Approximate values from a learned model for known or invented materials (not simulated directly).

With ML-r2SCAN+rVV10, we obtain for monoclinic Ba3 In1 S5 Tl1 (P2<sub>1</sub>, monoclinic) an energy offset between the first and second valence bands of 0.09 eV.

With ML-HSE, we obtain for monoclinic Br2 Cl1 K1 Sr1 (Pm, monoclinic) a predicted E<sub>g</sub> (with SOC) of 5.7 eV.